1. triclinic W2AlLiO8 [P-1]: ML-HSE06 hybrid DFT static dielectric constant 12
2. triclinic RuErO4 [P-1]: ML-r2SCAN+U static dielectric constant 27
3. MnWO4 [P21/c]: ML-r2SCAN+U and HSE06 static dielectric constant 51
4. tetragonal GaRbTe2 [I-42d]: ML-r2SCANh static dielectric constant 9